Estimates for ideal, clean interfaces

Fe4N(110) on top of MgS(100) / ML-estimated r2SCAN+rVV10 (remark: this method failed a lab check: work of separation) / work of separation 1.53 J/m^2
tetragonal PbTiO3(100) on top of KLaTe2(01-12) / ML-estimated r2SCAN+rVV10 / work of separation 0.5 J/m^2
RuSi(100) on top of MgO(100) / ML-estimated r2SCAN+rVV10 / work of separation 0.88 J/m^2
CaAg(010) on top of BeO(0001)A / ML-estimated r2SCAN+rVV10 (remark: this method failed a lab check: work of separation) / work of separation 1.42 J/m^2
Zr(0001) on top of aluminium diboride-structured MgB2(10−11) / ML-estimated r2SCAN+rVV10 (remark: this method has passed no lab check, and failed one on pairs that react) / work of separation 3.93 J/m^2
Ba(110) on top of CrB-structured NbB(010) / ML-estimated r2SCAN+rVV10 (remark: this method has passed no lab check, and failed one on pairs that react) / work of separation 1.56 J/m^2
Pnma HfSi(210) on P63/mmc AlTi4N3(0001) / ML-estimated r2SCAN+rVV10 / work of separation 3.93 J/m^2
TbN(100) on top of CuBr(100) / ML-estimated r2SCAN+rVV10 / work of separation 1.01 J/m^2
CuAu(101) on top of Mn5Si3-structured Ti5Si3(10−10) / ML-estimated r2SCAN+rVV10 (remark: this method has passed no lab check, and failed one on pairs that react) / work of separation 3.44 J/m^2
HfSi(110) on top of Sm(0001) / ML-estimated r2SCAN+rVV10 / work of separation 2.59 J/m^2
Sr3SnO(100) on top of CaTiO3(100) / ML-estimated r2SCAN+rVV10 (remark: this method failed a lab check: work of separation) / work of separation 1.38 J/m^2
KLaO2(0001) on top of CaZn2As2(0001) / ML-estimated r2SCAN+rVV10 / work of separation 0.36 J/m^2
I4/mmm VNi3(112) on P63/mmc GaSe(0001) / ML-estimated r2SCAN+rVV10 (remark: this method failed a lab check: work of separation) / work of separation 1 J/m^2
MoGe2(001) on top of RuB2(110) / ML-estimated r2SCAN+rVV10 / work of separation 3.24 J/m^2
SrSn(001) on top of SrCaGe(001) / ML-estimated r2SCAN+rVV10 (remark: this method failed a lab check: work of separation) / work of separation 0.88 J/m^2
β-W(110) on top of LaPd3(110) / ML-estimated r2SCAN+rVV10 / work of separation 4.16 J/m^2
NdCd(100) on top of TaC(100) / ML-estimated r2SCAN+rVV10 / work of separation 2.19 J/m^2
CaI2(0001) on top of YOF(0001) / ML-estimated r2SCAN+rVV10 / work of separation 0.2 J/m^2
Y(0001) on Sr-ended SrHfO3(010) (orthorhombic perovskite structure) / ML-estimated r2SCAN+rVV10 (remark: this method failed a lab check: a work of adhesion's change between two substrates) / work of separation 1.54 J/m^2
ScAs(100) on top of PdCoO2(0001) / ML-estimated r2SCAN+rVV10 / work of separation 3.53 J/m^2
FeCo(110) on top of tetragonal YSi2(101) / ML-estimated r2SCAN+rVV10 / work of separation 3.62 J/m^2
TiSi2(010) [Cmcm] on top of GeSe(001) / ML-estimated r2SCAN+rVV10 (remark: this method failed a lab check: work of separation) / work of separation 1.65 J/m^2
Sm2O2Te(103) on top of LaYO3(100) / ML-estimated r2SCAN+rVV10 / work of separation 1.26 J/m^2
TaP(001) on top of ScAlN2(010) [wurtzite (10-10)] / ML-estimated r2SCAN+rVV10 (remark: this method failed a lab check: work of separation) / work of separation 2.93 J/m^2